Neural-network predictions for known or invented materials (not simulated directly).

At the ML-r2SCAN level, the PdIn/ZnSe(001) interface shows an interface energy of 0.84 J m-2.

At the ML-r2SCAN level, V3B2 on AlGaN2(10-10) shows an interface energy of 2.14 J m-2.